Surrogate-model predictions

GaN, complex formed by F on the N site and Cu on the Ga site by ML-estimated hybrid DFT (HSE06) (remark: shallow levels aren't counted) -> (0/+) defect level below the bottom of the conduction band 2.48 eV
quartz (SiO2) (#154), complex formed by interstitial K and interstitial C by estimated hybrid DFT (HSE06) (remark: shallow levels aren't counted) -> (+/2+) defect level below the bottom of the conduction band 5.48 eV